Surrogate-model predictions

[ML-predicted HSE06] monoclinic ZrO2, complex of a single As atom replacing O and Ga occupying one Zr site at nearest-neighbour separation (remark: shallow levels aren't counted): energy of the +4/+2 transition above the valence band top = 2.06 eV